Predictions of a model fitted to DFT for real and hypothetical materials (not simulated directly).

At the ML model of a dielectric-dependent hybrid+SOC level, SrGeO3/LaAl0.5Lu0.5O3 on SrSnO3(001) (remark: this method failed a lab check) shows a hole barrier from the first layer into the second of -0.07 eV.
At the ML-RPBE level, the (131) surface plane of MnFe2Ga3 in Cmmm, No. 65 shows an adsorption energy of H by RPBE of -0.18 eV.
At the ML-r2SCAN meta-GGA level, TiN deposited on InAs(110) shows an interface energy of 1.80 J/m².
At the ML-r2SCAN+rVV10 with HSE06 band edges level, HfS2 monolayer/Bi(0001) (remark: this method failed a lab check) shows an electron barrier of 0.23 eV.
At the ML-LAK level, HgAsP in P41212 shows a predicted band gap of 1.06 eV.
At the ML-HSE06 hybrid DFT level, YPaC2 in I4_1/amd, No. 141 shows an energy of formation of -0.45 eV per atom.
According to ML-r2SCAN with HSE06 band edges, a N_O center in potassium carbonate (K2CO3) in C2/c, No. 15 (growth conditions giving the lowest defect formation energy) (remark: further charges may be stable) has a formation energy with Fermi level in mid gap of 1.79 eV.
According to ML-HSE06 hybrid DFT, F on Se's site in RuMo2Se4 in P-1 (remark: further charges may be stable) has a transition level above valence band (+1/0) of 0.74 eV.
At the ML-r2SCAN meta-GGA level, Sc7Ge4 in C2/m, No. 12 shows a shear modulus of 57 GPa.
At the ML-r2SCAN meta-GGA level, Y3MgN in Pm-3m shows a mean linear thermal expansion at 300 K of 8.8 ppm/K.
At the ML-r2SCAN+rVV10 level, La2PtO4 in I4/mmm shows a predicted band gap of 0.00 eV.
At the ML-HSE06+SOC level, AlAsSb (50% Sb)/InGaP (93.75% In), strained to GaSb (001) (remark: this method failed a lab check) shows an electron barrier from the first layer into the second of -0.62 eV.
At the ML-r2SCAN meta-GGA level, CaCu3Ti2Nb2O12 in P1, No. 1 shows a bulk modulus of 186 GPa.
At the ML-r2SCAN meta-GGA level, Zr5Ga3O in P6_3/mcm, No. 193 shows a resistivity at 300 K of 132 μΩ cm.
At the ML-r2SCAN meta-GGA level, SrRu2O6 in P-31m, No. 162 shows an electronic permittivity of 7.21.
According to an ML model of a dielectric-dependent hybrid+SOC, LaLuO3/Ba0.5Sr0.5ZrO3, strained to BaSn0.5Ge0.5O3 (001) (remark: this method failed a lab check) has a hole barrier from the first layer into the second of 0.89 eV.